Estimated by a model fitted to DFT

crystal & theory & remark & interface separation energy [J m-2] \\
\hline
I4/mmm Pt2Si(112) on P63mc CdSe(11-20) & surrogate r2SCAN+rVV10 & this method failed a lab check: work of separation & 1 \\
Fd-3m HfMo2(111) on P4/nmm SmSF(001) & surrogate r2SCAN+rVV10 & this method failed a lab check: work of separation & 2.5 \\
film of Nb (110) [Im3̄m] on CuAl₂ (101) [I4/mcm] & surrogate r2SCAN+rVV10 & - & 3.4 \\
R-3m KPrTe2(10-14) on F-43m BeTe(110) & surrogate r2SCAN+rVV10 & - & 0.2 \\